Estimated by a model fitted to DFT

ML-predicted HSE06 gives C on Ga's site next to Cl on N's site in wurtzite GaN (remark: shallow levels aren't counted) a location of ε(+1/0) above the valence band edge of 3.06 eV.
estimated HSE06 predicts that the nearest-neighbour configuration of the Sn_In substitutional defect and a single Ga atom replacing P in zinc-blende InP (F-43m) has an energy lowering upon pairing, Ga_P(0) + Sn_In(+1) → Ga_P–Sn_In(+1) of 0.43 eV.
ML-estimated HSE06 predicts that a complex of substitutional Mn on the Zr sublattice and a N atom at an interstitial site in monoclinic ZrO2 has a binding energy in the neutral charge state of 1.79 eV.
ML-HSE06 predicts that the 1NN complex of a single P atom replacing O with one C atom in place of a host Si atom in α-quartz SiO2 (remark: shallow levels aren't counted) has a +1/0 charge-state transition energy above the VBM of 3.65 eV.
ML-HSE06 predicts that titanium on the hafnium site beside substitutional phosphorus on the oxygen sublattice in polar orthorhombic HfO2 has a stabilization energy of the pair in P_O(-1) + Ti_Hf(-2) → P_O–Ti_Hf(-3) of -0.07 eV.
surrogate HSE06 gives an interstitial H atom and S substituting for O on neighbouring sites in bixbyite In2O3 (Ia-3) (remark: shallow levels aren't counted) a transition level for +3/+1 relative to the VBM of 1.24 eV.
ML-estimated HSE06 predicts that C on O's site next to Ta on Cu's site in Cu2O (Pn-3m) (remark: shallow levels aren't counted) has a depth of the +1/0 level below the CBM of 1.2 eV.
surrogate HSE06 predicts that a complex of Ge replacing a C atom and an O_i interstitial in 3C-SiC has a charge-conserving binding energy for Ge_C(+1) + O_i(+1) → Ge_C–O_i(+2) of 0.69 eV.
estimated HSE06 gives an O atom at an interstitial site beside a Cr atom at an interstitial site in bulk 2H-MoS2 a pair binding energy at total charge +1 of 0.24 eV.
ML-estimated r2SCAN gives the Pd interstitial in charge state +4 in La2O3 (hexagonal) a kinetic barrier to long-range diffusion of 1.85 eV.
ML-predicted r2SCAN predicts that the +1 state of Zr(Si) diffusing via V(Si) in Si (diamond-cubic) has a long-range migration barrier of 2.22 eV.
ML-predicted HSE06 gives S on Se moving with a neighbouring V_Se with charge 0 in ZnSe (zinc-blende) a long-range migration barrier of 2.3 eV.
ML-estimated HSE06 predicts that N at an O site paired with Zn replacing a Sr atom in tetragonal SrTiO3 has a binding energy (positive if they attract) (N_O(+7) + Zn_Sr(0) → N_O–Zn_Sr(+7)) of 1.13 eV.
ML-predicted HSE06 gives the nearest-neighbour configuration of Mg substituting for Al and the Li-on-Al substitution in alpha-Al2O3 (R-3c) (remark: shallow levels aren't counted) a location of ε(+1/0) above the valence band edge of 0.67 eV.
ML-estimated r2SCAN gives the interstitial P atom carrying total charge -1 in GeO2 (P42/mnm) (rutile) a rate-limiting migration barrier of 1.62 eV.
estimated HSE06 gives a complex of Cd at an Al site and Mn on the Al site in wurtzite AlN a binding energy (positive if they attract) (Cd_Al(0) + Mn_Al(+1) → Cd_Al–Mn_Al(+1)) of 0.97 eV.
ML-estimated HSE06 predicts that an extra, interstitial Cu atom beside W substituting for Hf in HfZrO4 (Pc) (an ordered alloy) has a complex binding energy for total charge 0 of 0.72 eV.
surrogate HSE06 predicts that the Ta_Ti-Ti_i complex in rutile TiO2 (remark: shallow levels aren't counted) has a (+5/+4) level measured from the valence band maximum of 2.64 eV.
ML-estimated HSE06 gives a complex of a Sn atom occupying a Ga site and an extra, interstitial Fe atom in beta-Ga2O3 a binding energy with pair and constituents neutral of 0.01 eV.
ML-predicted r2SCAN gives Cr in interstitial configuration [+3] in β-Si3N4 an activation energy for migration of 0.48 eV.
ML-predicted HSE06 predicts that F at a site normally held by C and O substituting for C on neighbouring sites in diamond has a binding energy (positive if they attract) (F_C(+1) + O_C(0) → F_C–O_C(+1)) of 5.77 eV.
ML-predicted HSE06 predicts that mobile interstitial S [-2] in SnO (tetragonal) has a long-range migration barrier of 0.47 eV.
ML-estimated HSE06 predicts that an In_B substitution next to Ta replacing a B atom in h-BN (P63/mmc) has a binding energy (positive if they attract) (In_B(0) + Ta_B(+1) → In_B–Ta_B(+1)) of 0.69 eV.
estimated HSE06 gives diffusing S interstitials [-2] in rhombohedral LaAlO3 a migration energy of 1.26 eV.
ML-estimated HSE06 gives Co_int [+3] in zinc-blende ZnS a migration barrier of 1.11 eV.
ML-HSE06 predicts that the nearest-neighbour configuration of Sb occupying one Ga site and Ag substituting for Ga in CuAu-type InGaAs2 (an ordered alloy) has an energy lowering upon pairing, Ag_Ga(-2) + Sb_Ga(+2) → Ag_Ga–Sb_Ga(0) of 0.95 eV.
estimated HSE06 gives a Fe interstitial beside B replacing a Ge atom in zinc-blende SiGe (F-43m) (an ordered alloy) a binding energy (positive if they attract) (B_Ge(-1) + Fe_i(0) → B_Ge–Fe_i(-1)) of 0.11 eV.
ML-HSE06 gives S on F's site next to interstitial Li in fluorite CaF2 a fixed-charge binding energy (q = +2) of -0.11 eV.
ML-r2SCAN predicts that migration of interstitial B in GaSb (F-43m) (zinc-blende, charge -1) has a migration barrier of 0.71 eV.